NaLa(SO4)2 (P-1, triclinic), at a temperature of 300 K
functional: ML-r2SCAN
lattice contribution to thermal conductivity in the isotopically pure limit: 1.32 W/m·K

K3Lu(BO3)2 (P-3m1, trigonal)
functional: ML-r2SCAN
CBM effective mass: 0.57 m_0